Machine-learning estimates:

| compound | space group | theory | result |
|---|---|---|---|
| In$_{3}$W$_{2}$O$_{4}$ | P2$_{1}$/m | ML-r2SCAN | optical reflectivity R at 633 nm 54.4 % |
| Sr2ZnIn | P4/mmm | ML-r2SCAN | N(E$_{F}$) 0.577 per eV per atom |
| HgSm$_{2}$O$_{4}$ | Pnma | ML-r2SCAN | stiffness matrix element C$_{44}$ 32.8 GPa |
| Sr5CuO6 | C2/m | ML-r²SCAN shifted to the HSE06 gap | η$_{max}$ of an ideal 0.5 μm thick solar cell (direct transitions only) 1.6 % |
| KZnAs | P4/nmm | ML-r²SCAN+rVV10 and r²SCAN | mean LO phonon frequency ω$_{LO}$ 24.6 meV |
| (C$_{6}$H$_{8}$Cl$_{2}$)(C$_{6}$I$_{2}$F$_{4}$) | P$\bar{1}$ | ML-r²SCAN+SOC | k-linear spin-splitting coefficient of the valence band 0.0000 eV Å |
| Hf$_{4}$Zr$_{8}$TlZnPd$_{2}$ | P1 | ML-r2SCAN | interband ε$_{2}$ at 0.75 eV 57 |
| Rb$_{3}$Ca$_{2}$NpO$_{6}$ | C2/m | ML-r²SCAN shifted to the HSE06 gap | refractive index at 589 nm 1.84 |
| SrMg$_{2}$CoMn | P2/c | ML-r2SCAN | color coordinate L* 77.8 |
| CoRh$_{2}$Pd | P4/mmm | ML-r2SCAN | Curie-Weiss temperature θ$_{CW}$ 1127 K |
| Ca$_{2}$NiMoO$_{6}$ | P2$_{1}$/c | ML-r²SCAN+SOC | k-linear spin-splitting coefficient of the valence band 0.0000 eV Å |
| Mg7Zr2MnCo8 | P3m1 | ML-r2SCAN | resistivity × MFP, worst axis 38.6 ×10⁻¹⁶ Ω m² |
| Ba$_{2}$SeF$_{2}$ | I4/mmm | ML-r²SCAN shifted to the HSE06 gap | η$_{max}$ of an ideal 0.5 μm thick solar cell (direct transitions only) 0.2 % |
| Mg$_{3}$Rh$_{2}$Cu | P4/mmm | ML-r2SCAN | mean atomic volume 14.8 Å³ per atom |
| La3Sc14NiN7O11 | C2/c | ML-r2SCAN | bulk modulus 175 GPa |
| ZnCu$_{20}$Ni$_{2}$Sb$_{8}$ | Pnna | ML-r2SCAN | min. plasma freq. 2.65 eV |
| Sc$_{5}$Mg$_{2}$Te | I4/mcm | ML-r2SCAN | lowest bare plasma energy over all polarisations 1.75 eV |
| Mn$_{2}$Ti$_{3}$O$_{8}$ | C2/m | ML-r²SCAN+U | speed of longitudinal sound waves 6.94 km s⁻¹ |
| Mg4V2O9 | P-4 | ML-HSE06 | predicted E$_{g}$^dir 4.06 eV |
| Sn5W4 | I4/mmm | ML-r2SCAN | absorption cross section per unit volume of a small sphere in water from 400 to 700 nm 8.87 μm²/μm³ |
| Sb$_{3}$Mn | P6$_{3}$/mmc | ML-r2SCAN | ρ 6.79 g/cm3 |
| Nb$_{3}$V$_{3}$Bi$_{2}$C$_{4}$ | P6$_{3}$/mmc | ML-r2SCAN | mean atomic volume 14.1 Å³ per atom |
| Zr$_{10}$Sc$_{8}$Te$_{9}$S$_{9}$ | R3m | ML-r2SCAN | F$_{vib}$(100 K) 31.1 meV atom⁻¹ |
| NaNb3O8 | Ibam | ML-r2SCAN | F$_{vib}$(298 K) 44 meV atom⁻¹ |